Learned estimates of DFT results for possibly hypothetical materials:

ML-DFT (r2SCAN) gives the neutral point defect V_Se in K2Sc3GaSe6 [#12] (Se-rich regime) an E_form of 4.03 eV.
ML-DFT (r2SCAN) gives the neutral point defect V_Co in Y6MgCo2 [#71] (Co-rich regime) an E_form of 0.64 eV.
ML-DFT (r2SCAN) predicts that the neutral point defect V_B in YPt4B4 [#137] (B-rich regime) has an E_form of -0.28 eV.
ML-DFT (r2SCAN) predicts that the neutral point defect V_N in C7H5N3O2 [#2] (N-rich regime) has an E_form of 0.83 eV.